These calculated values have been blurred a little, so none is exact.

Result for Ga- or In-site Mg at the In<sub>0.5</sub>Ga<sub>0.5</sub>P-on-GaAs(001) interface (impurity sheet density 1.56×10¹⁴ cm⁻²), approximate hybrid DFT (HSE06) level, relative energy (Ga site in the 2nd atomic layer of GaAs vs. main interface site): 0.17 eV.
Density functional theory with approximate DFT (r2SCAN) puts the acceptor level (0/-) above E<sub>v</sub> for Ti on W's site in 2H-WS2 (P63/mmc) at about 0.10 eV.
In the approximate hybrid DFT (HSE06) description of the sulfur–carbon complex (SO–CO) in low quartz (silica) (remark: C_O–S_O(-1) has rearranged away from the named sites; C_O–S_O(-2) has rearranged away from the named sites), the double acceptor level (-/2-) above E<sub>v</sub> is about 4.85 eV.
With approximate hybrid DFT (HSE06), the acceptor level (0/-) above E<sub>v</sub> for the vacancy–vacancy complex (VO–VO) in bixbyite yttria is 5.2 eV.
With approximate hybrid DFT (HSE06), the donor level (+/0) below E<sub>c</sub> for Li on Ga's site next to a vacancy of O in β-Ga2O3 (C2/m) is about 2.95 eV.
Result for the calcium–carbon complex (CaZr–CO) in m-zirconium dioxide (remark: the host may rearrange around C_O–Ca_Zr(+2); the host may rearrange around C_O(+4)), approximate hybrid DFT (HSE06) level, binding energy of the complex (> 0 is attractive) for C<sub>O</sub>[4+] + Ca<sub>Zr</sub>[2-] → (C<sub>O</sub>-Ca<sub>Zr</sub>)[2+]: 2.3 eV.
Method: approximate r2SCAN with HSE06 band edges; property: hole barrier height; structure: the Ti<sub>2</sub>Cu<sub>3</sub>/SiGe(110) contact (remark: this method failed its lab check); value: 0.35 eV.
Using approximate hybrid DFT (HSE06), we find that the metastable donor level (+/0) below E<sub>c</sub> for the vacancy–aluminum complex (VO–AlGa) in IGZO (P2/m, ordered arrangement of the alloy atoms) is about 0.91 eV.
With the approximate hybrid DFT (HSE06) functional, the binding energy of the complex (> 0 is attractive) for neutral pair from neutral constituents for the phosphorus–fluorine complex (PSi–FO) in zircon-type ZrSiO<sub>4</sub> works out to about 2.36 eV.
Next is the phosphorus–carbon complex (PSi–CSi) in beta-silicon nitride, where approximate hybrid DFT (HSE06) puts the donor level (+/0) above E<sub>v</sub> at about 2.9 eV.
For the valence band offset (HfO<sub>2</sub> relative to LiCl) of cubic LiCl(100) with a tetragonal HfO<sub>2</sub>(001) overlayer, approximate r2SCAN+rVV10 with HSE06 band edges yields about -0.38 eV.
This section concerns the strontium–strontium complex (SrLa–SrLa) in hexagonal lanthana (P-3m1), whose metastable double acceptor level (-/2-) below E<sub>c</sub> in approximate hybrid DFT (HSE06) is 4.71 eV.
Checked the approximate hybrid DFT (HSE06) double acceptor level (-/2-) above E<sub>v</sub> for an aluminum vacancy (VAl) in aluminum arsenide (remark: v_Al can rearrange into a lower defect) and got 0.48 eV.
The minimum computed energy of the pair at 2.52 Å relative to the pair at its shortest separation (total charge +1) obtained with approximate DFT (r2SCAN) for the tin–nitrogen complex (SnC–NC) in cubic diamond (carbon) is 1.6 eV.
For the nitrogen–fluorine complex (NO–FO) in monoclinic zirconium dioxide (P2<sub>1</sub>/c), approximate DFT (r2SCAN) gives the minimum computed energy of the pair at 4.04 Å relative to the pair at its shortest separation (total charge 0) as -0.29 eV.
Property: binding energy of the complex (> 0 is attractive) for neutral pair from neutral constituents; system: the hydrogen–sodium complex (H<sub>i</sub>–Na<sub>Cu</sub>) in copper(I) oxide (Pn-3m); approximate hybrid DFT (HSE06) value: 0.39 eV.
Approximate DFT (r2SCAN) puts the substitutional impurity energy in the third atomic plane of germanium, referenced to the principal interface site for the GaAs/Ge(001) heterojunction with Be replacing an interfacial Ge atom (impurity sheet density 1.55×10¹⁴ cm⁻²) at 0.7 eV.
